Estimated by a model fitted to DFT

1. Fm-3m TaC(100) on an I4/mcm Ir3Si(101) substrate: ML-predicted r2SCAN+rVV10 ideal work of separation 3.42 J m-2
2. Immm V3B4(112) on a Cmcm NbB(001) substrate: ML-predicted r2SCAN+rVV10 ideal work of separation 4.28 J m-2
3. Fd-3m HfMo2(110) on an I-4 ZnAl2Se4(001) substrate: ML-predicted r2SCAN+rVV10 (remark: this method failed a lab check: work of separation) ideal work of separation 2.34 J m-2
4. I41/amd YSi2(001) on Fm-3m AgCl(100): ML-predicted r2SCAN+rVV10 (remark: this method failed a lab check: work of separation) ideal work of separation 1.15 J m-2
5. C2/c Cu6Sn5(110) on a Fm-3m CaSe(100) substrate: ML-predicted r2SCAN+rVV10 (remark: this method failed a lab check: work of separation) ideal work of separation 0.68 J m-2
6. Ccce AuSn4(001) on a P-3m1 TiTe2(0001) substrate: ML-predicted r2SCAN+rVV10 ideal work of separation 0.5 J m-2
7. I4/m Ti5Te4(110) on a Pnma GeSe(100) substrate: ML-predicted r2SCAN+rVV10 (remark: this method failed a lab check: work of separation) ideal work of separation 0.53 J m-2
8. Fm-3m VH2(111) on Fm-3m HoAs(100): ML-predicted r2SCAN+rVV10 ideal work of separation 1.29 J m-2
9. P-31c Ti6O(0001) on a P-31m SrSb2O6(11-20) substrate: ML-predicted r2SCAN+rVV10 (remark: this method failed a lab check: work of separation) ideal work of separation 5.56 J m-2
10. Pm-3m ZrRh3(110) on an I4/mcm Ta2B(101) substrate: ML-predicted r2SCAN+rVV10 ideal work of separation 6.47 J m-2
11. Fm-3m Pd(100) on an I-42d SiO2(001) substrate: ML-predicted r2SCAN+rVV10 (remark: this method failed a lab check: work of separation) ideal work of separation 1.69 J m-2
12. P-3m1 ZrS2(0001) on a P6_3/mmc Na3As(0001) substrate: ML-predicted r2SCAN+rVV10 ideal work of separation 0.56 J m-2
13. I-42m Cu2CdSnTe4(101) on F-43m ZnS(110): ML-predicted r2SCAN+rVV10 ideal work of separation 0.42 J m-2
14. P6_3/mcm Hf5Ge3(10-10) on a P6_3/mcm Hf5Al3N(10-10) substrate: ML-predicted r2SCAN+rVV10 ideal work of separation 4.33 J m-2
15. Pm-3m YbHg(100) on a Pnnm CrB4(101) substrate: ML-predicted r2SCAN+rVV10 ideal work of separation 2.74 J m-2
16. P-31m Ta2N(11-2-1) on a P-62m Pd2Si(11-21) substrate: ML-predicted r2SCAN+rVV10 ideal work of separation 3.63 J m-2
17. I4_1/a SrMoO4(001) on a Fm-3m K2O(111) substrate: ML-predicted r2SCAN+rVV10 ideal work of separation 0.28 J m-2
18. I-4 Cu2ZnSnS4(001) on a Fd-3m MgSc2S4(100) substrate: ML-predicted r2SCAN+rVV10 ideal work of separation 1.27 J m-2
19. Pm-3m Cu3Au(100) on an Im-3m Ta(100) substrate: ML-predicted r2SCAN+rVV10 ideal work of separation 3.89 J m-2
20. R-3m NaScO2(0001) on a Cmc2_1 Mg2PN3(100) substrate: ML-predicted r2SCAN+rVV10 ideal work of separation 1.17 J m-2
21. P31c Si3N4(10-10) on a P6_3/mmc LiO(11-20) substrate: ML-predicted r2SCAN+rVV10 ideal work of separation 3.28 J m-2
22. Fm-3m PtIn2(110) on a Fm-3m NiSi2(110) substrate: ML-predicted r2SCAN+rVV10 ideal work of separation 2.01 J m-2
23. R3c BiAlO3(11-20) on a Pnma GdScO3(100) substrate: ML-predicted r2SCAN+rVV10 ideal work of separation 2.96 J m-2
24. Pnma NiSi(111) on a Pnma Ca2Ge(011) substrate: ML-predicted r2SCAN+rVV10 (remark: this method failed a lab check: work of separation) ideal work of separation 2.06 J m-2
25. Pm-3n Nb3Au(111) on a Pm-3n Nb3Pt(100) substrate: ML-predicted r2SCAN+rVV10 ideal work of separation 4.42 J m-2
26. Pm-3m NdCd(100) on an I4/mcm Ta2B(101) substrate: ML-predicted r2SCAN+rVV10 ideal work of separation 3.31 J m-2
27. R3c LiTaO3(11-20) on P-3m1 SnSe2(0001): ML-predicted r2SCAN+rVV10 ideal work of separation 0.32 J m-2
28. Fm-3m Cu(100) on a Pna2_1 MgSiN2(120) substrate: ML-predicted r2SCAN+rVV10 (remark: this method failed a lab check: work of separation) ideal work of separation 2.13 J m-2
29. P-6m2 MoP(10-11) on a Cmcm ScGe(111) substrate: ML-predicted r2SCAN+rVV10 ideal work of separation 3.04 J m-2
30. Fm-3m Pb(110) on a P4_2/n Nb3Si(100) substrate: ML-predicted r2SCAN+rVV10 ideal work of separation 2.26 J m-2
31. Fm-3m Ni(111) on a Fd-3m NdPt2(111) substrate: ML-predicted r2SCAN+rVV10 ideal work of separation 3.47 J m-2
32. F-43m CdTe(110) on P21/c Ca3WO6(010): ML-predicted r2SCAN+rVV10 ideal work of separation 0.5 J m-2